Within ML-HSE06, an O interstitial (O_i) in Ga2La4O9 (P21/c) (remark: further charges may be stable) is found to have a (+1/0) CTL above the VBM of 0.89 eV.
Within ML-r2SCAN, an isolated Pt solute atom in zirconium (P63/mmc) is found to have a dissolution energy from the elemental solute of -1.28 eV.
Hf(0001) on cubic perovskite-type KTaO3(110) was studied in ML-r²SCAN+rVV10 with HSE06 band edges, where its E_c − E_F at the interface equals -0.42 eV.
PbTiO3/BaZrO3 on SrTiO3(001) was studied in an ML model of a dielectric-dependent hybrid + SOC (remark: this method failed a lab check), where its conduction band lineup (BaZrO3 measured from PbTiO3) equals 1.44 eV.
Ni incorporated on the In sublattice (Ni_In) in Al4InLiS8 (F-43m) (in the growth limit that most favours this defect) was studied in ML-r²SCAN with HSE06 band edges (remark: further charges may be stable), where its formation energy (E_F = E_g/2) equals 0.42 eV.
Within ML-r2SCAN, lithium antimonide (P63/mmc) is found to have a static k value of 13.0.
An As interstitial (As_i) in BaNaAs (P-62m) was studied in ML-r²SCAN+rVV10 with HSE06 band edges (remark: further charges may be stable), where its acceptor ionization energy (0/-1) equals 0.68 eV.
Within ML-r²SCAN+rVV10 with HSE06 band edges, hexagonal PtSb(10-10) on α-BaCu2S2(001) (remark: this method failed a lab check) is found to have an E_c − E_F at the interface of 1.47 eV.
The (010) surface plane of AlTaAu2 (Cm) was studied in ML-RPBE, where its ΔE_O (RPBE) equals -1.47 eV.
Co2Y2SiC (Immm) was studied in ML-r2SCAN, where its bulk modulus K equals 122 GPa.
Within ML-r2SCAN, the (110) surface plane of NiY2Si (Fm-3m) is found to have an E_ads(C) from r2SCAN of 1.64 eV.
Within ML-r2SCAN, ReSr2NaO6 (I41md) (temperature: 300) is found to have an isotope-pure κ_ph at T = 300 K, averaged over directions (BTE, r2SCAN) of 1.59 W/m·K.